Surrogate-model predictions

- m-HfO2, S–Co complex (S_O–Co_i): ML-estimated HSE06 binding energy (positive if they attract) (S_O(0) + Co_i(+2) → S_O–Co_i(+2)) 0.35 eV
- h-BN (P63/mmc), Mn on B's site next to Si on B's site: ML-predicted HSE06 (remark: shallow levels aren't counted) transition level above valence band (+2/+1) 0.54 eV
- beta-Ga2O3 (C2/m), Hf–Na complex (Hf_Ga–Na_i): estimated HSE06 binding energy (positive if they attract) (Fermi level at the conduction band's bottom) -0.34 eV
- Si2N2O (Cmc21), He migration by the interstitial mechanism, orthorhombic, charge -2: ML-estimated HSE06 migration barrier 1.24 eV
- bulk 2H-MoS2 (P63/mmc), interstitial P (P_i) diffusion, charge state +1: ML-HSE06 migration barrier 0.94 eV
- bixbyite Y2O3, Al–Cl complex (Al_Y–Cl_O): ML-predicted HSE06 (remark: shallow levels aren't counted) transition level above valence band (0/-1) 5.33 eV
- cubic InP (F-43m), Ga–P complex (Ga_In–P_In): ML-predicted HSE06 binding energy (positive if they attract) (Ga_In(0) + P_In(0) → Ga_In–P_In(0)) 0.09 eV
- alpha-quartz SiO2 (P3221), Y on Si's site next to interstitial Cr: ML-estimated HSE06 (remark: shallow levels aren't counted) transition level above valence band (0/-1) 5.85 eV
- Ir (Fm-3m), Cr migration by the vacancy mechanism, fcc, on Ir's site, paired with a vacancy of Ir: estimated r²SCAN migration barrier 2.28 eV
- bixbyite In2O3, Mg–Na complex (Mg_In–Na_i): ML-predicted HSE06 binding energy (positive if they attract) (Fermi level at mid-gap) 0.65 eV
- rhombohedral LaAlO3, Hf–P complex (Hf_La–P_Al): surrogate HSE06 binding energy (positive if they attract) (between neutral defects) 0.38 eV
- zinc-blende GaAs (F-43m), interstitial vanadium diffusion, charge state +1: ML-estimated HSE06 migration barrier 1.04 eV
- cubic diamond (C), As–Cr complex (As_C–Cr_i): ML-estimated HSE06 (remark: shallow levels aren't counted) transition level above valence band (+2/+1) 2.19 eV
- α-Al2O3, Be–F complex (Be_i–F_i): ML-HSE06 (remark: shallow levels aren't counted) transition level above valence band (+3/+2) 0.01 eV
- hexagonal La2O3 (P-3m1), N on O's site next to Si on La's site: ML-predicted HSE06 binding energy (positive if they attract) (N_O(+2) + Si_La(+1) → N_O–Si_La(+3)) 0.9 eV
- baddeleyite (ZrO2), B–Cl complex (B_Zr–Cl_O): ML-HSE06 (remark: shallow levels aren't counted) transition level above valence band (+2/0) 0.89 eV